Wherever a method is named below, the value is a machine-learned estimate of what it would give, not a calculation or measurement. Some random noise has been added.

The predicted sequential binding energy (energy with which the preformed neutral cluster holds one further neutral interstitial) for the complex formed when interstitial Mo joins the dopant-decorated vacancy Al2V in Si, using ML-estimated HSE06, is 2.34 eV.
The ML-estimated r2SCAN result for the dopant segregation energy (best interface site relative to the semiconductor interior, negative if the interface is preferred) of the In_Si substitutional defect at the boundary between Si(110) and a film of Ti (remark: an idealized interface) is -1.11 eV.
The ML-estimated HSE06 prediction for the neutral-pair binding energy (positive when the pair is more stable than its separate neutral parts) of a single Cu atom replacing Zn and a single Ru interstitial on neighbouring sites in ZnS is 3.7 eV.
Q: What is the ML-estimated HSE06 binding energy for hexagonal La2O3 with a single N atom replacing O sitting right next to P on the La sublattice (remark: all defects neutral)? A: about 4.14 eV.
Evaluating the interface segregation energy (lowest-energy interface site minus semiconductor bulk site) for Sn substituting for Ge located at the Ge(001)/V3Ir boundary (remark: an idealized interface) with ML-estimated r2SCAN gives -0.1 eV.
According to ML-estimated r2SCAN, the interfacial segregation energy for substitutional S on the Ge site placed at the NbGe2 (CrSi2 type)-on-Ge(110) interface (remark: an idealized interface) equals -3.16 eV.
System: Sc at a site normally held by Hf next to the O vacancy in HfSiO4; functional: ML-estimated HSE06; defect binding energy (pair and separate parts all uncharged, positive means bound): 3.77 eV.
In this work, the minimum segregation energy (interface minus semiconductor interior, at the most favourable site) for O at an interstitial site at the Si(111) face beneath a layer of Cd (remark: an idealized interface) at the ML-estimated r2SCAN level is -0.53 eV.
Based on ML-estimated HSE06, the pair binding strength (energy by which the neutral pair lies below its separate neutral constituents) for the 1NN complex of one Si atom in place of a host O atom with the N_i defect in rutile GeO2 is estimated at 6.3 eV.
